Rough figures, taken from calculations and perturbed at random

TaC [Fm-3m], V_{Ta}-mediated Nb_{Ta} diffusion, rock-salt; approximate DFT (r2SCAN); migration barrier (in all three dimensions) 4.96 eV